Surrogate-model predictions

ML-predicted DFT (r2SCAN) run on monoclinic ZrO2 (space group P21/c, No. 14), interstitial Zn (Zn_i) diffusion, q=+2 finished: migration barrier = 2.14 eV
ML-estimated hybrid DFT (HSE06) run on zinc-blende SiGe (space group F-43m, No. 216), (C_i–Ga_Si) defect complex, ordered alloy structure finished: E_bind (n-type limit, EF = Ec, positive = bound) = -0.02 eV
ML-hybrid DFT (HSE06) run on Si, (Li_i–Ag_Si) defect complex (remark: shallow levels aren't counted) finished: (-2/-1) level relative to the valence band maximum = 1.12 eV
ML-predicted hybrid DFT (HSE06) run on 3C-SiC (space group F-43m, No. 216), (Cr_i–Pt_Si) defect complex finished: E_bind ((Pt_Si-Cr_i) (q = -1) from Pt_Si (q = -2) + Cr_i (q = +1), positive = bound) = 2.21 eV
ML-hybrid DFT (HSE06) run on alpha-Al2O3, (Cr_i–Sn_Al) defect complex (remark: shallow levels aren't counted) finished: (0/+1) level relative to the valence band maximum = 5.35 eV
ML-DFT (r2SCAN) run on α-quartz GeO2 (space group P3121, No. 152), interstitial Nb (Nb_i) diffusion, q=+4 finished: migration barrier = 1.14 eV
ML-predicted hybrid DFT (HSE06) run on gallium nitride GaN, (Mo_Ga–Be_Ga) defect complex finished: E_bind (n-type limit, EF = Ec, positive = bound) = 0.13 eV
estimated hybrid DFT (HSE06) run on GaP (space group F-43m), Be migration by the interstitial mechanism, zinc-blende, charge +2 finished: migration barrier = 0.75 eV
ML-hybrid DFT (HSE06) run on anatase (TiO2), interstitial vanadium atom neighboring Ti-site La finished: E_bind ((La_Ti-vanadium_i) (q = +2) from La_Ti (q = -1) + vanadium_i (q = +3), positive = bound) = 0.39 eV
ML-estimated hybrid DFT (HSE06) run on romarchite (SnO), (Zr_Sn–Mo_Sn) defect complex finished: E_bind ((Mo_Sn-Zr_Sn) (q = 0) from Mo_Sn (q = 0) + Zr_Sn (q = 0), positive = bound) = 0.08 eV
estimated hybrid DFT (HSE06) run on monoclinic HfO2 (space group P21/c), As on Hf's site next to interstitial Co (remark: shallow levels aren't counted) finished: (-4/-3) level relative to the valence band maximum = 5.44 eV
ML-hybrid DFT (HSE06) run on HfZrO4 (space group Pc), Mg on Zr's site next to Si on Hf's site, an ordered alloy finished: E_bind ((Mg_Zr-Si_Hf) (q = -4) from Mg_Zr (q = -2) + Si_Hf (q = -2), positive = bound) = -0.22 eV
surrogate hybrid DFT (HSE06) run on α-quartz SiO2 (space group P3221, No. 154), (Ca_Si–C_Si) defect complex finished: E_bind (neutral defects, positive = bound) = 1.72 eV
ML-estimated hybrid DFT (HSE06) run on aluminum nitride AlN, (Cl_i–Ga_N) defect complex finished: E_bind ((Ga_N-Cl_i) (q = +3) from Ga_N (q = +2) + Cl_i (q = +1), positive = bound) = 0.54 eV
estimated hybrid DFT (HSE06) run on beta-Si3N4, (Ge_Si–Ca_Si) defect complex (remark: shallow levels aren't counted) finished: acceptor ionization energy (-1/0) = 1.33 eV
ML-hybrid DFT (HSE06) run on CaF2 (space group Fm-3m), Na on Ca's site next to Sr on Ca's site finished: E_bind ((Na_Ca-Sr_Ca) (q = 0) from Na_Ca (q = 0) + Sr_Ca (q = 0), positive = bound) = 0.33 eV
estimated hybrid DFT (HSE06) run on c-In2O3, (Li_i–Be_In) defect complex finished: E_bind ((Be_In-Li_i) (q = +1) from Be_In (q = 0) + Li_i (q = +1), positive = bound) = 0.57 eV
estimated hybrid DFT (HSE06) run on magnesium oxide MgO, (Sc_Mg–C_O) defect complex (remark: shallow levels aren't counted) finished: (0/+1) level relative to the valence band maximum = 2.64 eV
ML-predicted hybrid DFT (HSE06) run on diamond (C), (C_i–Si_C) defect complex finished: E_bind (neutral defects, positive = bound) = 1.21 eV
ML-estimated hybrid DFT (HSE06) run on zinc selenide ZnSe, (Ni_i–Sc_Zn) defect complex finished: E_bind (n-type limit, EF = Ec, positive = bound) = 0.14 eV
estimated hybrid DFT (HSE06) run on molybdenite (MoS2) (space group P63/mmc, No. 194), (Mn_Mo–C_Mo) defect complex finished: E_bind (p-type limit, EF = Ev, positive = bound) = 0.21 eV
ML-hybrid DFT (HSE06) run on hexagonal La2O3 (space group P-3m1), F on O's site next to Sr on La's site (remark: shallow levels aren't counted) finished: (0/+1) level relative to the valence band maximum = 0.45 eV
surrogate DFT (r2SCAN) run on ZnTe (space group F-43m), S migration by the interstitial mechanism, zinc-blende, charge -2 finished: migration barrier = 1.32 eV
estimated hybrid DFT (HSE06) run on zinc-blende GaAs (space group F-43m), Ge on Ga's site next to Ta on Ga's site finished: E_bind ((Ge_Ga-Ta_Ga) (q = +3) from Ge_Ga (q = +1) + Ta_Ga (q = +2), positive = bound) = -0.57 eV
ML-predicted hybrid DFT (HSE06) run on monoclinic Ga2O3, (F_i–Cl_O) defect complex finished: E_bind (n-type limit, EF = Ec, positive = bound) = 0.88 eV
surrogate hybrid DFT (HSE06) run on wurtzite ZnO (space group P63mc), Si on Zn's site next to Sr on Zn's site finished: E_bind ((Si_Zn-Sr_Zn) (q = +2) from Si_Zn (q = +2) + Sr_Zn (q = 0), positive = bound) = 0.16 eV
estimated hybrid DFT (HSE06) run on BN (space group F-43m, No. 216), (F_i–Sn_B) defect complex (remark: shallow levels aren't counted) finished: (+1/+2) level relative to the valence band maximum = 0.18 eV